Task: estimate the ML-HSE06 result for the (100) face of CaAlO(AsO4) (P2_1/c) (from the bulk band edges).
Answer: ionization energy 8.75 eV